Machine-learning estimates, not calculations

estimated r2SCAN+rVV10 gives hexagonal SrAg5(11-21) on a trigonal BaMg2Sb2(0001) substrate (remark: this method failed a lab check: work of separation) a work of separation of 1.1 J/m².

estimated r2SCAN+rVV10 predicts that α-Ga(001) on a B2 TiRe(110) substrate has a work of separation of 3.8 J/m².

estimated r2SCAN+rVV10 gives CsCl-type TbZn(100) on a B2 TbMg(110) substrate a work of separation of 1.7 J/m².

estimated r2SCAN+rVV10 gives Pm-3m NbIr3(111) on R-3 NaBiO3(0001) (remark: this method failed a lab check: work of separation) a work of separation of 4 J/m².

estimated r2SCAN+rVV10 gives C15 YNi2(100) on a B2 VTc(110) substrate a work of separation of 3.9 J/m².

estimated r2SCAN+rVV10 gives Fm-3m RbI(100) on P-1 HfZrO4(001) [baddeleyite (001)] a work of separation of 0.6 J/m².

estimated r2SCAN+rVV10 gives 4H-CdBr2(0001) on an orthorhombic Ca3SiO(110) substrate a work of separation of 0.4 J/m².

estimated r2SCAN+rVV10 predicts that cuprite Cu2O(110) on a rock-salt LiI(110) substrate has a work of separation of 1.2 J/m².

estimated r2SCAN+rVV10 predicts that the CeO2(111)/Ca(111) interface (remark: this method failed a lab check: a work of adhesion's change between two substrates) has a work of separation of 2.6 J/m².

estimated r2SCAN+rVV10 predicts that cubic TmAu(100) on a hexagonal NdGa2(0001) substrate has a work of separation of 2.8 J/m².

estimated r2SCAN+rVV10 gives bcc Ra(110) on a tetragonal Ta3B2(110) substrate a work of separation of 2 J/m².

estimated r2SCAN+rVV10 gives P63/mmc Zr3Al3C5(0001) on Fm-3m K2PtCl6(111) (remark: this method failed a lab check: work of separation) a work of separation of 1.7 J/m².

estimated r2SCAN+rVV10 gives the MoO2(010)/Fe(110) interface (remark: this method has passed no lab check, and failed one on pairs that react) a work of separation of 2.4 J/m².

estimated r2SCAN+rVV10 predicts that Fm-3m InTe(100) on I41/amd Mo2N(101) has a work of separation of 2.6 J/m².

estimated r2SCAN+rVV10 predicts that tetragonal TiAlN2(001) [rock salt (100)] on a half-Heusler YPtSb(100) substrate (remark: this method failed a lab check: work of separation) has a work of separation of 1.8 J/m².

estimated r2SCAN+rVV10 gives tetragonal ZrH2(101) on a trigonal MgAl2C2(0001) substrate (remark: this method failed a lab check: work of separation) a work of separation of 2.5 J/m².